Learned estimates of DFT results for possibly hypothetical materials:

Task: estimate the ML-DFT (r2SCAN) result for ScNi on InP (110).
Answer: interface energy E_int -1.1 J/m^2